Estimates, from a fitted model

# ML-estimated incompressibility [GPa]
Al₀.₆Ge₀.₄ (P6₃/mmc, no. 194), 72
Sr₅Sb₃F, 40.4
K3NaGa2Si2O9, 63
Ge₄Se₀.₉₅S₀.₀₅O₂, 32.3
CsLaGeO₄, 63
Tl₉I₁₃, 13.5
Mn2Mo3N (P4132), 252
Pd₃C, 177
Sn₂CS, 49.9
AlAu₃C, 136
BaPtO₃ (barium platinate), 90
Lu2Ru2O7 (Fd-3m), 205
Mo₄Zr₅, 144
Na₀.₀₀₁Mn₀.₉₉₆Fe₀.₀₀₃CO₃, 111
OsSn₂, 138
HoTa₇O₁₉, 193